Estimated by a model fitted to DFT

ML-HSE06 gives a substitutional N impurity at the O site neighboring a C interstitial in monoclinic ZrO$_{2}$ a binding energy (positive if they attract) (N_O(-1) + C_i(0) → N_O–C_i(-1)) of 0.87 eV.
ML-estimated HSE06 predicts that Na on Zn's site next to Re on Zn's site in zinc-blende ZnS [F-43m] has a binding energy (positive if they attract) (between neutral defects) of 2.93 eV.
ML-predicted HSE06 predicts that a native Si interstitial neighboring a vanadium interstitial in c-Si has a binding energy (positive if they attract) (Fermi level at the valence band's top) of 0.51 eV.
surrogate HSE06 predicts that a substitutional Cr impurity at the C site neighboring a F interstitial in 4H-SiC (remark: shallow levels aren't counted) has a transition level above valence band (0/-1) of 2.1 eV.
estimated HSE06 predicts that a substitutional Nb impurity at the Hf site neighboring a substitutional Ti impurity at the Hf site in monoclinic HfO$_{2}$ (remark: shallow levels aren't counted) has a transition level below conduction band (0/-1) of 1.69 eV.
estimated HSE06 gives a substitutional Te impurity at the As site neighboring a substitutional Zr impurity at the Ga site in zinc blende GaAs a binding energy (positive if they attract) (Fermi level at the conduction band's bottom) of -0.04 eV.
ML-estimated HSE06 predicts that I migration by the interstitial mechanism in GeO2 [P3121] (α-quartz, charge +1) has a migration barrier of 0.84 eV.
estimated HSE06 gives a substitutional Cl impurity at the O site neighboring a native O interstitial in α-Al$_{2}$O$_{3}$ a binding energy (positive if they attract) (Cl_O(+1) + O_i(+2) → Cl_O–O_i(+3)) of -0.02 eV.
surrogate HSE06 gives a P antisite on the In site neighboring a substitutional Re impurity at the In site in zinc blende InP a binding energy (positive if they attract) (P_In(+1) + Re_In(+1) → P_In–Re_In(+2)) of 0.3 eV.
surrogate HSE06 gives a substitutional B impurity at the Ge site neighboring a Fe interstitial in zinc blende SiGe (chemically ordered alloy) (remark: shallow levels aren't counted) a transition level below conduction band (0/-1) of 0.18 eV.
surrogate HSE06 predicts that a substitutional Na impurity at the Mo site neighboring a vacancy on the Mo sublattice in 2H-MoS$_{2}$ (remark: shallow levels aren't counted) has a transition level above valence band (-2/-3) of 1.17 eV.
estimated HSE06 predicts that a substitutional Y impurity at the Si site neighboring a vacancy on the Si sublattice in α-quartz SiO$_{2}$ [P3$_{2}$21, #154] has a binding energy (positive if they attract) (between neutral defects) of 3.55 eV.